Estimates for ideal, clean interfaces

Within ML-estimated r2SCAN+rVV10, orthorhombic ThSe2(100)/cubic K2O(110) is found to have an interface separation energy of 0.4 J/m2.
cementite-type Cr3C(010)/cubic BaF2(111) was studied in ML-estimated r2SCAN+rVV10 (remark: this method failed a lab check: work of separation), where its interface separation energy equals 1.1 J/m2.
hexagonal LaCu2(10-10)/rhombohedral Ga2O3(0001) was studied in ML-estimated r2SCAN+rVV10 (remark: this method failed a lab check: work of separation), where its interface separation energy equals 2.8 J/m2.
Within ML-estimated r2SCAN+rVV10, orthorhombic Ta5B6(010)/ZrSi2-type HfGe2(021) is found to have an interface separation energy of 3.1 J/m2.